P63/mmc Ta2AlC(0001) on P63mc ZnS(10-10) [4H polytype] by ML-r2SCAN+rVV10 with HSE06 band edges (remark: this method failed a lab check) -> electron barrier 1.1 eV
tetragonal Sr$_3$Ti$_2$O$_7$(001) covered by orthorhombic Co$_2$Si(001) by ML-r2SCAN+rVV10 with HSE06 band edges (remark: this method failed a lab check) -> electron barrier 0.3 eV
orthorhombic GeS(100) covered by fcc Pb(110) by ML-r2SCAN+rVV10 with HSE06 band edges (remark: this method failed a lab check) -> electron barrier 0.7 eV
orthorhombic MoO$_3$(100) covered by trigonal Ta$_2$C(0001) by ML-r2SCAN+rVV10 with HSE06 band edges (remark: this method failed a lab check) -> electron barrier 0.2 eV
rock-salt LiI(110) covered by cubic YMg(100), coincidence cell 3 by ML-r2SCAN+rVV10 with HSE06 band edges (remark: this method failed a lab check) -> electron barrier 1.3 eV
P-62m TaN(11-20) on Fm-3m RbI(110), fit 3 by ML-r2SCAN+rVV10 with HSE06 band edges (remark: this method failed a lab check) -> electron barrier 3.4 eV
orthorhombic SrCaGe(001) covered by fcc Au(111) by ML-r2SCAN+rVV10 with HSE06 band edges (remark: this method failed a lab check) -> electron barrier 0.7 eV
P-3m1 Sc2C(01-11) on P63mc GaN(11-20) by ML-r2SCAN+rVV10 with HSE06 band edges (remark: this method failed a lab check) -> electron barrier 0.9 eV
cubic BAs(110) covered by tetragonal ZrH$_2$(101) by ML-r2SCAN+rVV10 with HSE06 band edges (remark: this method failed a lab check) -> electron barrier 1.2 eV
cubic Rb$_2$PbCl$_6$(110) covered by cubic Ca(110) by ML-r2SCAN+rVV10 with HSE06 band edges (remark: this method failed a lab check) -> electron barrier -0.5 eV
cubic CdF$_2$(110) covered by fcc Pd(100) by ML-r2SCAN+rVV10 with HSE06 band edges (remark: this method failed a lab check) -> electron barrier 1.1 eV
cubic CdTe(110) covered by rhombohedral Ni$_3$Se$_2$(10$\bar{1}$1) by ML-r2SCAN+rVV10 with HSE06 band edges (remark: this method failed a lab check) -> electron barrier 0.4 eV
cubic RuSi(110) covered by monoclinic Pd$_7$Se$_2$(001) by ML-r2SCAN+rVV10 with HSE06 band edges (remark: this method failed a lab check) -> electron barrier 0.4 eV
I-4 Ni3P(110) on Pnnm InS(100), fit 2 by ML-r2SCAN+rVV10 with HSE06 band edges (remark: this method failed a lab check) -> electron barrier 0.1 eV
rock-salt MgO(100) covered by CsCl-type HoHg(110) by ML-r2SCAN+rVV10 with HSE06 band edges (remark: this method failed a lab check; 4f levels left out) -> electron barrier 1.9 eV
hexagonal CaP(10$\bar{1}$0) covered by CsCl-type TbZn(110) by ML-r2SCAN+rVV10 with HSE06 band edges (remark: this method failed a lab check; 4f levels left out) -> electron barrier 0.2 eV